Approximate values from a learned model (not calculations):

Calculations on the Y0.6P0.4O1.5/InGaP2 insulator-semiconductor interface with ML-r2SCAN with hybrid band edges (remark: a learned potential made the glass; this method failed a lab check) yield a conduction band step from InGaP2 to Y0.6P0.4O1.5 of 2.76 eV. Calculations on CaIr2As2 [P4/nmm] with ML-r2SCAN yield an intraband plasma frequency of 3.80 eV. Calculations on the AlO0.91N0.39/GaN insulator-semiconductor interface with ML-r2SCAN with hybrid band edges (remark: a learned potential made the glass; this method failed a lab check) yield a conduction band step from GaN to Al1O0.91N0.39 of 1.99 eV. With ML-r2SCAN, we obtain for a Na3PdH5(201) slab [P4/mbm] a surface formation energy of 0.38 J/m². Calculations on amorphous SiO2/HfO2 with a mixed-oxide dipole layer (75% Ce, 25% Ta) with ML-r2SCAN (remark: a learned potential made the glass; this method failed a lab check; the HfO2 is largely crystalline) yield a change in threshold voltage of -0.473 V. With ML-r2SCAN, we obtain for Ti2SnIn [P4/mmm] a shear modulus μ of 59 GPa. With ML-r2SCAN+rVV10 with HSE06 band edges, we obtain for the Ga(010)–ML TiS3 interface (remark: this method failed a lab check) an n-type SBH of 0.18 eV. With ML-HSE06 with spin–orbit coupling, we obtain for the SiGe (18.75% Ge)–SiGe (12.5% Ge) heterointerface on a (110) Ge substrate (remark: this method failed a lab check) a conduction band step from Si0.8125Ge0.1875 to Si0.875Ge0.125 of -0.03 eV. With ML-HSE06, we obtain for the (001) surface of Bi3O2S3 [I4/mmm] (from the bulk band edges) an ionization potential (IP) of 4.96 eV. With ML-r2SCAN+rVV10 with HSE06 band edges, we obtain for Pd(001) on CaWO4(001) (scheelite structure) an n-type SBH of 1.73 eV. Calculations on Mg8ZnIr7F48 [R-3] with ML-r2SCAN yield an E_form of -2.51 eV/atom. Calculations on the KCl(100)/Pb2OClF(010) heterointerface with ML-r2SCAN+rVV10 with HSE06 band edges yield a valence band step from Pb2OClF to KCl of -0.59 eV. With ML-r2SCAN, we obtain for Hf4Co8GeSi3 [R-3m] a bulk modulus B_0 of 202 GPa. With ML-r2SCAN+rVV10, we obtain for amorphous Se-Ge-Te (32 at.% Ge and 27 at.% Te, balance Se) (remark: a learned potential made the glass) a per-atom formation energy of -0.09 eV/atom. With ML-r2SCAN, we obtain for a neutral Pd vacancy (V_{Pd}) in PmNd2Pd [Cmcm] (Pd-rich) a defect formation energy of 2.18 eV. With ML-r2SCAN, we obtain for the (103) surface of LiGeBiTe3 [Imm2] a surface formation energy of 0.23 J/m². Calculations on C15H13N3OS2 [P-1] with ML-r2SCAN (remark: without LO-TO splitting) yield a highest-frequency Γ mode without LO–TO splitting of 3197 cm^-1. With an ML model of a dielectric-dependent hybrid with spin–orbit coupling, we obtain for the β-(Al0.375Ga0.625)2O3–β-(In0.125Ga0.875)2O3 heterointerface on a (−201) β-Al0.75Ga1.25O3 substrate (remark: this method failed a lab check) a conduction band step from β-Al0.75Ga1.25O3 to β-In0.25Ga1.75O3 of -0.70 eV. With ML-r2SCAN+U, we obtain for NiMnAu2O6 [I4mm] a CBM effective mass of 1.27 m₀. With ML-r2SCAN+rVV10, we obtain for amorphous Sn62Zn31Zr7 oxide (remark: a learned potential made the glass) a mass density of 6.29 g/cc. With ML-r2SCAN, we obtain for PaAsO4 [P-1] a shear modulus μ of 33.6 GPa. With an ML model of a dielectric-dependent hybrid with spin–orbit coupling, we obtain for the SrSn0.5Ti0.5O3–AgTaO3 heterointerface on a (001) SrHf0.5Sn0.5O3 substrate (remark: this method failed a lab check) a conduction band step from SrSn0.5Ti0.5O3 to AgTaO3 of -0.91 eV. Calculations on fergusonite holmium niobate with ML-r2SCAN yield a static relative permittivity of 19.7. With ML-r2SCAN+rVV10, we obtain for amorphous (Ti0.58Hf0.24Zr0.18)O2 (remark: a learned potential made the glass) a Young's modulus of 133 GPa. Calculations on Pt7Se [R-3] with ML-r2SCAN yield a resistivity ρ at 300 K of 59 uOhm cm. With an ML model of the study of adsorption in HSE06 (starting from r2SCAN+rVV10's structures), we obtain for the (010) surface of Fe34Ca12N11 [Cmmm] a HSE06 adsorption energy of O of -1.31 eV. With ML-r2SCAN+rVV10, we obtain for amorphous Te-Pb-O (cation ratio Te:Pb = 55:45) (remark: a learned potential made the glass) a per-atom formation energy of -1.18 eV/atom. With ML-r2SCAN, we obtain for H24OsC3N8O8 [P-6m2] an average lattice thermal conductivity κ_L at 300 K without isotope scattering (Boltzmann transport equation, r2SCAN) of 1.80 W/m·K. With ML-r2SCAN, we obtain for amorphous Al73Ta18Si9 oxide (remark: a learned potential made the glass) a ΔE_form of -3.07 eV/atom. With ML-r2SCAN, we obtain for a neutral Cr vacancy (V_{Cr}) in chromium trioxide [C2/c] (Cr-rich) a defect formation energy of 8.97 eV. With ML-r2SCAN, we obtain for amorphous SiO2/HfO2 with a mixed-oxide dipole layer (75% Lu, 25% P) (remark: a learned potential made the glass; this method failed a lab check; the HfO2 is largely crystalline) a change in threshold voltage of -0.247 V. With ML-r2SCAN+U, we obtain for Ba3CoInO6 [R-3c] a CBM effective mass of 5.0 m₀.